1. sodium gallium nitride (NaGa38N38) (P-3, No. 147): ML-r2SCAN+rVV10 bulk modulus 185 GPa
2. EuAlTeO6 (P-31c, No. 163): ML-r2SCAN+U predicted band gap 0.73 eV
3. Hf2CoRhBi2 (I4/m): ML-GGA-PBEsol bulk modulus 128 GPa
4. thallium lanthanum telluride (TlLaTe4) (P4/nbm, No. 125): ML-r2SCAN+rVV10 mean electron mass 0.45 m_e